Neural-network predictions for known or invented materials (not calculations).

Calculations on LiAlSi2Se6 [Cc] with ML-HSEsol (remark: without LO-TO splitting) yield a top zone-centre optical mode of 510 cm^-1.
Calculations on Li3InV2O8 [#146] with ML-r2SCAN (remark: without LO-TO splitting) yield a top zone-centre optical mode of 930 cm^-1.